Surrogate-model predictions (not first-principles results)

With an ML model of a dielectric-dependent hybrid with spin–orbit coupling, we obtain for the SrGeO<sub>3</sub>–CaZr<sub>x</sub>Sn<sub>1−x</sub>O<sub>3</sub> (x = 0.75) heterointerface on a (001) SrTiO<sub>3</sub> substrate (remark: this method failed a lab check) a conduction-band edge of CaZr<sub>0.75</sub>Sn<sub>0.25</sub>O<sub>3</sub> above that of SrGeO<sub>3</sub> of 3.8 eV. With an ML model of a dielectric-dependent hybrid with spin–orbit coupling, we obtain for the Sr<sub>0.5</sub>Pb<sub>0.5</sub>Zr<sub>0.75</sub>Sn<sub>0.25</sub>O<sub>3</sub>–AgNbO<sub>3</sub> heterointerface on a (001) Ba<sub>0.5</sub>Ca<sub>0.5</sub>Sn<sub>0.75</sub>Ti<sub>0.25</sub>O<sub>3</sub> substrate (remark: this method failed a lab check) a conduction-band edge of AgNbO<sub>3</sub> above that of Sr<sub>0.5</sub>Pb<sub>0.5</sub>Zr<sub>0.75</sub>Sn<sub>0.25</sub>O<sub>3</sub> of -2.1 eV. Calculations on K0.5Na0.5TaO3/CaZr0.75Ti0.25O3 on KTaO3(001) with an ML model of a dielectric-dependent hybrid with spin–orbit coupling (remark: this method failed a lab check) yield a conduction-band edge of CaZr<sub>0.75</sub>Ti<sub>0.25</sub>O<sub>3</sub> above that of K<sub>0.5</sub>Na<sub>0.5</sub>TaO<sub>3</sub> of 0.9 eV. With an ML model of a dielectric-dependent hybrid with spin–orbit coupling, we obtain for the β-Al<sub>0.75</sub>In<sub>0.5</sub>Ga<sub>0.75</sub>O<sub>3</sub>–β-AlIn<sub>x</sub>Ga<sub>1−x</sub>O<sub>3</sub> (x = 0.5) heterointerface on a (010) β-Ga<sub>2</sub>O<sub>3</sub> substrate (remark: this method failed a lab check) a conduction-band edge of β-AlIn<sub>0.5</sub>Ga<sub>0.5</sub>O<sub>3</sub> above that of β-Al<sub>0.75</sub>In<sub>0.5</sub>Ga<sub>0.75</sub>O<sub>3</sub> of 0.1 eV.